Estimated by a model fitted to DFT

| Compound | Space group | System | Method | Result |
|---|---|---|---|---|
| Si2N2O | Cmc21 | complex of a single Be atom replacing Si and the C_N substitutional defect at nearest-neighbour separation | estimated HSE06 | charge-conserving binding energy for Be_Si(-2) + C_N(0) → Be_Si–C_N(-2) -0.18 eV |
| 4H-SiC | - | F occupying one C site immediately neighbouring one Ag atom in place of a host C atom | ML-estimated HSE06 | pair binding energy at total charge -2 2.84 eV |
| rutile SnO2 | - | Cl_O-Sr_Sn pair | estimated HSE06 | stabilization energy of the pair in Cl_O(+1) + Sr_Sn(-1) → Cl_O–Sr_Sn(0) 1.29 eV |
| In0.5Ga0.5As, with In and Ga in alternate (001) planes (the real alloy is mostly random) | - | Al substituting for Ga paired with a N_As substitution | ML-predicted HSE06 | pair binding energy for a Fermi level at the valence band's top 0.3 eV |
| quartz-type GeO2 | - | C on Ge's site next to interstitial Cl | ML-HSE06 | pair binding energy for a Fermi level at the host's own trapped hole's level 0.79 eV |
| wurtzite GaN | P63mc | gallium atom at an interstitial site next to interstitial lithium | ML-predicted HSE06 | binding energy of the complex formed via Ga_i(+1) + Li_i(+1) + 2 e⁻ → Ga_i–Li_i(0) 0.39 eV |
| monoclinic HfO2 | - | nearest-neighbor pair of interstitial Mn and interstitial Li | ML-estimated HSE06 | binding energy (positive if they attract) (Li_i(0) + Mn_i(-1) → Li_i–Mn_i(-1)) 0.54 eV |
| zinc-blende GaAs | - | Ga_As-Ta_Ga pair | ML-HSE06 | binding energy with pair and constituents neutral 2.18 eV |
| diamond (C) | - | interstitial Cl atom immediately neighbouring an extra H atom between lattice sites | estimated HSE06 | complex binding energy, Cl_i(0) + H_i(-1) → Cl_i–H_i(-1) 1.86 eV |
| c-Si | - | single Cu interstitial adjacent to a single Si vacancy | ML-estimated HSE06 | binding energy (positive if they attract) (v_Si(-1) + Cu_i(+1) → v_Si–Cu_i(0)) 1.69 eV |
| crystalline InGaZnO4, with Ga and Zn ordered in rows | - | La on Ga's site next to W on Zn's site | estimated HSE06 | energy lowering upon pairing, La_Ga(0) + W_Zn(+4) → La_Ga–W_Zn(+4) 0.11 eV |
| HfZrO4 | Pc | complex of lutetium replacing a zirconium atom and a scandium atom occupying a hafnium site, an ordered alloy | ML-estimated HSE06 | complex binding energy with E_F at the conduction band's bottom -0.14 eV |
| cubic BN | - | nearest-neighbor pair of a Li atom at an interstitial site and Ca replacing a B atom | ML-estimated HSE06 | binding energy associated with Ca_B(0) + Li_i(+1) → Ca_B–Li_i(+1) 1.17 eV |
| theta-Al2O3 | C2/m | Br_O-Na_i pair | ML-predicted HSE06 | binding energy associated with Br_O(+1) + Na_i(+1) → Br_O–Na_i(+2) -0.33 eV |
| anatase TiO2 | I41/amd | complex of interstitial H and a N interstitial | estimated HSE06 | pair binding energy (H_i(+1) + N_i(-1) → H_i–N_i(0)) 0.55 eV |
| wurtzite BeO | - | nearest-neighbour pair of Te occupying one O site and substitutional F on the O site | surrogate HSE06 | binding energy when E_F lies at mid-gap 0.51 eV |